| formula | space group | system | method | remark | result |
|---|---|---|---|---|---|
| Pr2P | R-3m | - | ML-DFT-r2SCAN | - | K_0 41.8 GPa |
| silicon yttrium scandium oxynitride glass (Si0.73Y0.23Sc0.04O0.972N0.596) | - | - | ML-DFT-r2SCAN | a learned potential made the glass | energy of formation -2.37 eV atom⁻¹ |
| VSiAs5P5O16 | P3m1 | - | ML-r2SCAN+U | - | ΔH_f -1.88 eV atom⁻¹ |
| Ir(111) bonded to ZnO(11−20) | - | - | ML-r2SCAN+rVV10 with HSE06 band edges | - | E_c − E_F at the interface 0.43 eV |
| Mg3ZnSn2(021) slab | Ibam | - | ML-DFT-r2SCAN | - | work function 3.98 eV |
| Ca0.5Ba0.5Sn0.75Pt0.25O3/YScO3 on KTa0.75Sb0.25O3(001) | - | - | an ML model of a dielectric-dependent hybrid with spin–orbit coupling | this method failed a lab check | conduction band lineup (YScO3 measured from Ca0.5Ba0.5Sn0.75Pt0.25O3) 3.04 eV |
| VNi3 | Pm-3m | - | ML-DFT-r2SCAN | - | bare plasma frequency ω_pl 3.96 eV |
| ScLa5P6 | C2/m | - | ML-DFT-r2SCAN | - | bare plasma frequency ω_pl 0.67 eV |
| As2Te3(201) with a Pt(110) overlayer | - | - | ML-r2SCAN+rVV10 with HSE06 band edges | this method failed a lab check | E_c − E_F at the interface 0.31 eV |
| 1111-type CaFeAsF | - | fluorine–iron anti-site defect pair, charge: 0 | ML-DFT-r2SCAN | - | close anti-site pair energy 3.59 eV |
| Sc3Ni2Ru | P4/mmm | - | ML-DFT-r2SCAN | - | K_0 126 GPa |
| BaIr4B4(120) slab | P42/n | - | ML-DFT-r2SCAN | - | work function 3.84 eV |
| Si0.66Y0.29Ti0.05O1.86 glass | - | - | ML-DFT-r2SCAN | a learned potential made the glass | predicted energy gap including band tails 3.68 eV |
| AlVO4 | I-43d | - | ML-DFT-HSE06 | - | predicted E_gap 5.27 eV |
| SrCu3Al5 | P4222 | - | ML-DFT-r2SCAN | - | rigidity modulus 58 GPa |
| Mg2Fe5O12(10-1) slab | P-1 | - | ML-DFT-r2SCAN | - | VBM depth below vacuum 6.38 eV |
| Sr2TiO4(010) slab | Pbam | from the bulk band edges | ML-DFT-r2SCAN | - | VBM depth below vacuum 4.00 eV |
| Zn0.62Hf0.14P0.13Sn0.11O1.45 glass | - | - | ML-r2SCAN+rVV10 | a learned potential made the glass | modulus of elasticity 99 GPa |
| SrCu2(BO3)2 | I-42m | - | ML-r2SCAN+U | - | ΔH_f -2.15 eV atom⁻¹ |
| Ca2Hf3N4(0001) slab | R-3m | - | ML-DFT-r2SCAN | - | γ_surf 0.84 J/m2 |
| Pt(111) on W5Si3(101) (W5Si3 structure) | - | - | ML-r2SCAN+rVV10 | this method failed a lab check | interface separation energy 4.76 J/m2 |
| InAs–In0.1875Al0.8125As0.5625Sb0.4375 heterointerface (substrate: InAs(110)) | - | - | ML-HSE06 with spin–orbit coupling | this method failed a lab check | conduction band lineup (In0.1875Al0.8125As0.5625Sb0.4375 measured from InAs) 1.14 eV |
| amorphous Si61Sr29Y10 oxide | - | - | ML-DFT-r2SCAN | a learned potential made the glass | predicted energy gap including band tails 4.46 eV |
| Sc4Ti6RhN2 | R3 | - | ML-DFT-r2SCAN | - | intrinsic resistivity at 300 K 134 micro-ohm cm |